# Output of a DFT surrogate for real and hypothetical materials (not first-principles results)

P2_1/c Pb2O3 (100)/P3_221 CaIr2P2 (10-10) heterostructure by ML-r2SCAN+rVV10 with HSE06 band edges -> valence offset (film less substrate) -1.57 eV
melt-quenched amorphous La0.69Ta0.28Zr0.03Ox by ML-DFT (r2SCAN) (remark: a learned potential made the glass) -> static dielectric constant 23.7
β-Al0.75Ga1.25O3/β-In0.25Ga1.75O3 heterojunction, strained to β-AlIn0.25Ga0.75O3 (−201) by an ML model of a dielectric-dependent hybrid with spin–orbit coupling (remark: this method failed a lab check) -> hole barrier from the first layer into the second -0.27 eV
melt-quenched amorphous Si0.6B0.27Mg0.13Ox by ML-r2SCAN with HSE06's shift (remark: a learned potential made the glass; this method failed a lab check) -> estimated Tauc gap 7.24 eV
KLiCa2Lu2Ge2O8F4 (P21), (100) surface by ML-DFT (r2SCAN) -> ionization potential 5.90 eV
DyKO2 (R-3m), neutral vacant O site (VO), O-rich by ML-r2SCAN+rVV10 -> formation energy 7.32 eV
H6Li2Ti (Fm-3m), temperature: 300 by ML-DFT (r2SCAN) -> mean lattice thermal conductivity with one isotope of each element at 300 K by the Boltzmann equation in r2SCAN 5.7 W/(m K)
Er(NO3)3 (P21/c), (021) surface by ML-r2SCAN+rVV10 -> surface energy 0.32 J/m2
Pd on Si(110), with segregated Ag by ML-DFT (r2SCAN) -> interface energy -3.44 J/m²
GeNb4Mo3 (Im-3m), (110) surface by an ML model of the study of adsorption in HSE06 (starting from r2SCAN's structures) -> adsorption energy of H by HSE06 -1.08 eV
a-Tm0.6Sc0.4O1.5 on top of 4H-SiC by ML-r2SCAN with hybrid band edges (remark: a learned potential made the glass; this method failed a lab check; 4f levels left out) -> electron barrier 0.29 eV
Fm-3m ZrN (100) contact on P-31m InSiTe3 (0001) by ML-r2SCAN+rVV10 with HSE06 band edges (remark: this method failed a lab check) -> electron barrier 0.09 eV
a-Al2O3/Sn3Ni interface by ML-DFT (r2SCAN) (remark: a learned potential made the glass) -> unrelaxed work of separation 0.35 J/m²
amorphous B0.6Si0.4O1.7 on GaSb by ML-r2SCAN with hybrid band edges (remark: a learned potential made the glass; this method failed a lab check) -> electron barrier 4.21 eV
amorphous Ta71Bi20N9 oxide by ML-r2SCAN+rVV10 (remark: a learned potential made the glass) -> Young's modulus 79 GPa
GeO4W (I4_1md) by ML-PBEsol+U -> static dielectric constant 21.0
SiSb2Se3S (P42/m) by ML-r2SCAN+rVV10 -> electron effective mass 0.52 m_e
Ac2Ag2Al3Li4S12Y (P-1) by ML-r2SCAN and r2SCAN+rVV10 -> electronic permittivity 5.20
HfTi2Pd4Sb4 (Pm) by ML-DFT (r2SCAN) -> estimated band gap 0.00 eV
FeGd6Ir2STe2 (P3m1) by ML-r2SCAN+rVV10 -> plasma frequency 1.89 eV
NiPdSi (P4_2/mbc) by ML-DFT (r2SCAN) -> resistivity at 300 K 12.9 μΩ cm
amorphous Sb78Al18Ti4 oxynitride with 38% N by ML-DFT (r2SCAN) (remark: a learned potential made the glass) -> formation energy -1.33 eV/atom
F3GaZn2(111) surface (Pmmm) by ML-r2SCAN+rVV10 -> work function 4.04 eV
Ge2LaPt (Cmcm) by ML-PBEsol with spin–orbit coupling -> resistivity at 300 K 29.1 μΩ cm
SrNbO2(SeO3)F (Pbca) by ML-DFT (r2SCAN) -> formation energy -2.54 eV/atom
Mg4ZnS5 (I-4), temperature: 300 by ML-r2SCAN+rVV10 -> mean lattice thermal conductivity with one isotope of each element at 300 K by the Boltzmann equation in r2SCAN 16.8 W/(m K)
Pbcm TlF(100) on Fd-3m Si(110), fit 2 by ML-r2SCAN+rVV10 (remark: this method failed a lab check) -> work of separation 0.32 J/m²
In2N3Sn4Ti12(110) surface (Fmm2) by ML-DFT (r2SCAN) -> surface energy 1.48 J/m2
Pt3Sn(111) on Al2SiO5(001) (andalusite structure) by ML-r2SCAN+rVV10 (remark: this method failed a lab check) -> work of separation 0.97 J/m²
a-Dy0.6In0.4O1.5 on top of Si by ML-r2SCAN with hybrid band edges (remark: a learned potential made the glass; this method failed a lab check; 4f levels left out) -> electron barrier 0.14 eV
Ag4Ba2In3Sn (Cm) by ML-DFT (r2SCAN) -> plasma frequency 3.66 eV
Ca2Mg12O24Sr (P4/nmm) by ML-r2SCAN+U and HSE06 -> static dielectric constant 11.0